Machine-learning estimates for possibly hypothetical materials (not simulated directly).

crystal; symmetry; system; theory; result
a-Ga–Si–As–S (8 at.% Ga, 27 at.% Si, 17 at.% As and 48 at.% S); -; -; an ML model of a learned potential; density 2.46 g/cm³
cubic PrRhTe; F-43m; (100) surface plane; ML-r2SCAN+rVV10; surface energy 1.10 J/m2